Compound	Space group	Case	Method	Remark	Result
MnNiSiAl	Pmmm, no. 47	-	ML-r²SCAN	-	plasma frequency 4.0 eV
Y₄O₇BCl	P2₁/c, no. 14	-	ML-r²SCAN	-	formation energy -3.6 eV/atom
(211) GaCuIn₂ surface	Fm3̄m, no. 225	-	ML-r²SCAN	-	work function 4.2 eV
In₂Sc₆N	Fm3̄m, no. 225	-	ML-r²SCAN	-	predicted band gap 0.0 eV
amorphous Ga₀.₁Sb₀.₀₅Te₀.₈₅	-	-	an ML model of a learned potential	-	density 5.7 g/cm³
In₀.₁₈₇₅Al₀.₈₁₂₅As/AlAs₀.₀₆₂₅Sb₀.₉₃₇₅ heterojunction (substrate: InP(001))	-	-	ML-HSE06 + spin-orbit coupling	this method failed a lab check	electron barrier from the first layer into the second 0.1 eV
(111̄) Zn₆V₃ScHf₂ surface	P2/m, no. 10	-	ML-r²SCAN	-	work function 3.9 eV
La7Ti4RhO21	Cm	-	ML-r2SCAN+U	-	bulk modulus 148 GPa
Pm-3n V3Sb(111) on Cmce Ga(001)	-	-	ML-r2SCAN+rVV10	this method failed a lab check	work of separation 3.6 J/m²
BaFe4Pt8	P63	-	ML-r²SCAN	-	shear modulus 51 GPa
(001) AuCuSe₄ surface	P2₁/m, no. 11	from the bulk band edges	ML-r2SCAN+rVV10	-	ionization potential 4.9 eV
H2SBr6	C2/c	-	ML-r2SCAN+rVV10	-	hole mass 2.9 m_e